Output of a DFT surrogate:

ML-r²SCAN predicts that rhombohedral N$_4$SSc$_4$Ti$_5$ (space group R$\bar{3}$m) has a predicted electronic band gap of 0.0 eV.

ML-r²SCAN+rVV10 gives orthorhombic AlBiRh$_4$ (space group Pmn2$_1$) a predicted electronic band gap of 0.0 eV.

ML-r²SCAN predicts that orthorhombic Au$_2$O$_5$Ru (space group Pbam) has a predicted electronic band gap of 0.0 eV.

ML-r²SCAN gives orthorhombic BaCINO (space group Pnma) a predicted electronic band gap of 5.0 eV.